Read every value below as a machine-learned estimate of what the stated method would give, not as a calculation or measurement. Some random noise has been added.

The predicted film-substrate work of separation (including relaxation, with the impurity remaining on the surface where it is more stable) for a layer of Al(111) on a substrate of antifluorite-type Li2O(111) with B at a coverage of 0.22 ML sandwiched between them (remark: not checked against measurements), using ML-estimated r2SCAN, is 0.82 J/m².
For Ru(0001) deposited over H at 2/3 monolayer coverage on rutile-type TiO2(110) (remark: this method failed a lab check: a work of adhesion's change between two substrates), ML-estimated r2SCAN+rVV10 gives the interfacial work of separation as about 1.0 J/m².
Going by ML-estimated r2SCAN, the relaxed film-substrate work of separation for the Tl(0001)/rock salt-type KBr(001) interface with Cl at 7.0 atoms per nm² (remark: not checked against measurements) should be 0.01 J/m2.
When a film of Al3Sc(111) on Zr-ended ZrB2(0001) (aluminium diboride structure) with 4.4 atoms/nm² of O at the interface (remark: not checked against measurements) is treated with ML-estimated r2SCAN, the work of adhesion (energy per area to part the interface into relaxed surfaces, leaving the impurity where the energy is lower) is 2.30 J/m2.
What does ML-estimated r2SCAN+rVV10 give for the relaxed work of adhesion of a film of Ru(0001) on YVO4(100) (zircon structure) with a sheet density of 6.7e14 Cl atoms per cm² at the interface (remark: this method failed a lab check: a work of adhesion's change between two substrates)? about 0.4 J/m2.
The association energy (energy released on pairing, with all species neutral) that ML-estimated HSE06 assigns to F occupying one Si site and a single Pd interstitial on neighbouring sites in Si (Fd-3m) is about 2.75 eV.
Within ML-estimated HSE06, the pair dissociation energy (energy needed to split the neutral pair into isolated neutral defects) for ZnS (F-43m) with the Mo interstitial sitting right next to substitutional Te on the S site comes to 0.5 eV.
System: the Pb(001)/ζ-Fe2N-type Mo2C(111) junction incorporating 4.1 atoms of B per square nanometre (remark: not checked against measurements); functional: ML-estimated r2SCAN; relaxed separation work: about 1.4 J/m².
